ordered CaTe0.25Se0.75 [R3m] by ML-r2SCAN and r2SCAN+rVV10 => birefringence 0.012
MgMnV2O6 [C2/c] by ML-hybrid DFT (HSE06) => birefringence 0.209
Ca5Zr3F22 [P21212] by ML-r2SCAN and HSE06 => birefringence 0.013
HfMg3Zn2Mo2C2N6 [Pmn21] by ML-DFT (r2SCAN) => birefringence 0.316
Ag2ZnI4 [Pmn21] by ML-r2SCAN and r2SCAN+rVV10 => birefringence 0.034
CAsN3 [I212121] by ML-HSE06, of the electrons alone, at long wavelengths => birefringence 0.465
Hf2ZrS6 [C2/m] by ML-hybrid DFT (HSE06) => birefringence 0.737
Ca2Sn3O8 [C2/m] by ML-r2SCAN, of the electrons alone, at long wavelengths => birefringence 0.125
BaSmAuSe3 [Cmcm] by ML-r2SCAN+rVV10 and PBEsol => birefringence 0.204
Lu3Ga5O12 [Ia-3d] by ML-r2SCAN and HSE06 => birefringence 0.000
Ca2NbMoO6 [C2/m] by ML-HSE06, on the structure from r2SCAN+U, of the electrons alone, at long wavelengths => birefringence 0.057
Zn3Ga8B4O21 [P1] by ML-r2SCAN+U and HSE06 => birefringence 0.029
NaY(SO4)2 [P-1] by ML-DFT (r2SCAN) => birefringence 0.053
Co2GeMoO8 [I-4] by ML-DFT (r2SCAN) => birefringence 0.247
Mn2CrTaO6 [R32] by ML-hybrid DFT (HSE06) => birefringence 0.031
FrBa2GeO4F [I4/mcm] by ML-r2SCAN, of the electrons alone, at long wavelengths => birefringence 0.025
LiSrPO4 [P31c] by ML-r2SCAN, of the electrons alone, at long wavelengths => birefringence 0.013
Cd10As6P9Br5 [P21/c] by ML-hybrid DFT (HSE06) => birefringence 0.108
LuAl3S6 [R3] by ML-hybrid DFT (HSE06) => birefringence 0.021
Li3GaF6 [P21/c] by ML-DFT (r2SCAN) => birefringence 0.005
EuBr2 [Pnma] by ML-hybrid DFT (HSE06) => birefringence 0.023
Au7As10I [C2] by ML-DFT (r2SCAN) => birefringence 0.747
VMnCoGa [F-43m] by ML-hybrid DFT (HSE06) => birefringence 0.007
Sr2MnSi2O7 [P-421m] by ML-hybrid DFT (HSE06) => birefringence 0.011